WRu10Ga26BaO7 in P3m1, #156 | ML-r2SCAN | compression modulus: 132 GPa
BaBe2FeH8 in P-3m1 | ML-r2SCAN | compression modulus: 56 GPa
ZrBiSbS4O2 in P3 | ML-r2SCAN+D4 | compression modulus: 35.2 GPa
Th4C5 in I-42d | ML-r2SCAN | compression modulus: 127 GPa